Within an ML model of a learned potential, amorphous TiO₂/Al₂O₃-doped SiO₂ (6.2 mol% TiO₂ and 4.2 mol% Al₂O₃) is found to have a volumetric mass density of 2.20 g/cc.
Within an ML model of a learned potential, amorphous Si87Sr13 oxynitride with 36% N is found to have a volumetric mass density of 2.88 g/cc.
Within an ML model of a learned potential, amorphous Te₆₇Ge₂₂Sb₁₁ is found to have a volumetric mass density of 5.58 g/cc.
Within an ML model of a learned potential, amorphous Se₄₆As₄₁Sb₁₃ is found to have a volumetric mass density of 4.57 g/cc.